Surrogate-model predictions

Compound & Theory & Remark & Work of separation [J/m²] \\
\hline
rhombohedral B$_{13}$C$_2$ (01$\bar{1}$2) with a MgCu2-type NdPt$_2$ (110) overlayer & ML-predicted r²SCAN+rVV10 & - & 3.6 \\
rhombohedral molybdenum disulfide (0001) with a body-centered cubic sodium (110) overlayer & ML-predicted r²SCAN+rVV10 & this method failed a lab check: work of separation & 0.8 \\
MAX-phase Ti$_2$GaN (0001) with a monoclinic zirconium tritelluride (001) overlayer & ML-predicted r²SCAN+rVV10 & - & 2.4 \\
orthorhombic Cu$_3$Sn (001) with a hexagonal tantalum diboride (10$\bar{1}$2) overlayer & ML-predicted r²SCAN+rVV10 & - & 2.8 \\
orthorhombic Ag$_2$BaSnS$_4$ (001) with a tetragonal molybdenum disilicide (001) overlayer & ML-predicted r²SCAN+rVV10 & this method failed a lab check: work of separation & 1.2 \\
tetragonal Zr$_3$GeO$_8$ (101) with a hexagonal zirconium diboride (10$\bar{1}$1) overlayer & ML-predicted r²SCAN+rVV10 & this method failed a lab check: work of separation & 1.9 \\
P4/nmm SnO(001) on P-3m1 Ag2BaS2(0001) & ML-predicted r²SCAN+rVV10 & - & 0.7 \\
Cu$_3$Au (111)/CrB-structured tantalum monoboride (111) interface & ML-predicted r²SCAN+rVV10 & this method has passed no lab check, and failed one on pairs that react & 3.4 \\